Machine-learning estimates, not calculations

Calculations on Co_int [+1] in 3C-SiC with ML-r2SCAN yield a migration energy of 2.76 eV.
Calculations on P atom at an interstitial site [0] in ZnTe (space group F-43m) (zinc-blende) with ML-HSE06 yield a migration barrier of 0.68 eV.
With ML-estimated HSE06, we obtain for the -4 state of Sn on the Zr site paired with a Zr vacancy in tetragonal ZrO2 a rate-limiting migration barrier of 2.86 eV.
Calculations on interstitial vanadium diffusion in tungsten(IV) sulfide (space group P6_3/mmc, No. 194) (bulk 2H, +1 charge state) with ML-HSE06 yield a migration barrier of 1.11 eV.
Calculations on Sn interstitial carrying total charge +2 in bulk 2H-WSe2 with surrogate r2SCAN yield a long-range migration barrier of 1.53 eV.
With ML-predicted r2SCAN, we obtain for Mn migration by the vacancy mechanism in TiO2 (space group I41/amd) (anatase, on Ti's site, paired with a vacancy of Ti, charge -1) a migration barrier of 2.38 eV.
With surrogate r2SCAN, we obtain for Au_i(0) in Si (space group Fd-3m) (diamond-cubic) a migration energy of 0.31 eV.
Calculations on vacancy-mediated Sb_Cd (V_Cd partner) with charge -2 in CdTe (space group F-43m) (zinc-blende) with estimated r2SCAN yield a migration enthalpy of 1.34 eV.
Calculations on Sn migration by the interstitial mechanism in SiGe (space group F-43m) (ordered zinc-blende, charge -1) with ML-predicted r2SCAN yield a long-range migration barrier of 1.08 eV.
With ML-estimated HSE06, we obtain for C_N + V_N complex [0] in Si3N4 (β-phase) a rate-limiting migration barrier of 5.12 eV.
Calculations on the +1 state of I atom at an interstitial site in zinc-blende GaP with ML-HSE06 yield a migration energy of 1.3 eV.
Calculations on carbon migration by the vacancy mechanism in MgO (space group Fm-3m) (rock-salt, on O's site, paired with a vacancy of O, charge +2) with ML-estimated HSE06 yield a rate-limiting migration barrier of 3.07 eV.